- RhRuPd2Mg (No. 164): ML-r2SCAN, quasi-harmonic to first order r²SCAN orientation-averaged coefficient of linear thermal expansion at 300 K 11.3 10⁻⁶/K